* Sr2HfAl7 [C222], (111) surface: ML-r2SCAN+rVV10 work function 3.69 eV